TaS3 (P2_1/m) / ML-r2SCAN+D4 / bulk modulus 45.4 GPa
Ti3Mn2GeO12 (Cmmm) / ML-r2SCAN+U (remark: without LO-TO splitting) / top optical phonon 824 cm⁻¹
ZnNaPO4 (P2_1/c), N_O center / ML-r2SCAN with HSE06 band edges (remark: further charges may be stable) / transition level above valence band (0/-1) 3.05 eV
CaGe2O5 (100)/cubic perovskite RbSrF3 (100) / ML-r2SCAN+rVV10 with HSE06 band edges / valence offset (film less substrate) 1.61 eV
Fe6Zn17Gd2Ce2 (R-3m) / ML-r2SCAN meta-GGA (remark: without LO-TO splitting) / top optical phonon 263 cm⁻¹
La2SrSb2(201) surface (P4/mbm) / an ML model of the study of adsorption in HSE06 (starting from r2SCAN's structures) / adsorption energy of O by HSE06 -2.96 eV
SmRh3B (Pm-3m), (100) surface / ML-r2SCAN meta-GGA / work function 4.03 eV
MoIr3/ZnTe (110) metal-semiconductor junction / ML-r2SCAN meta-GGA / interface energy 1.64 J/m²
FeSc11Mg3Y (P-3m1) / ML-r2SCAN meta-GGA / shear modulus 28.7 GPa
TiH2 (101)/FeP2 (101) interface / ML-r2SCAN+rVV10 with HSE06 band edges (remark: this method failed a lab check) / electron barrier 0.66 eV
Ni5Fe3Ga3V (Cm) / ML-r2SCAN meta-GGA / bulk modulus 173 GPa
Ir (100)/monolayer h-BN junction / ML-r2SCAN+rVV10 with HSE06 band edges (remark: this method failed a lab check) / electron barrier 3.79 eV